Estimates for ideal, clean interfaces

hexagonal tungsten carbide (10-11) on top of cubic zirconium carbide (100)
functional: estimated r2SCAN+rVV10
W_sep: 3.05 J m⁻²

B2 TbMg (111) on top of cubic Pd13Te3 (111)
functional: estimated r2SCAN+rVV10
W_sep: 3.91 J m⁻²

CsCl-type TmTl (110) on top of monoclinic molybdenum dioxide (100)
functional: estimated r2SCAN+rVV10
W_sep: 2.52 J m⁻²

cubic LaMg2 (110) on top of cubic titanium nitride (100)
functional: estimated r2SCAN+rVV10
W_sep: 1.65 J m⁻²

hexagonal scandium monotelluride (10-13) on top of fcc platinum (110)
functional: estimated r2SCAN+rVV10
W_sep: 4.22 J m⁻²

cubic sodium chloride (110) on top of orthorhombic gold(III) oxide (110)
functional: estimated r2SCAN+rVV10
W_sep: 1.22 J m⁻²

P-3m1 CaMg2Bi2(10-11) on C2/c SnNb2O6(100)
functional: estimated r2SCAN+rVV10
W_sep: 0.61 J m⁻²

rock-salt indium monotelluride (100) on top of tetragonal molybdenum dioxide (001)
functional: estimated r2SCAN+rVV10
W_sep: 0.93 J m⁻²